Learned estimates of DFT results for possibly hypothetical materials.

formula  functional  remark  electron barrier height [eV]
amorphous Ge0.7Ti0.3O2 on monolayer WSe2  ML-r2SCAN with hybrid band edges  a learned potential made the glass; this method failed a lab check  0.27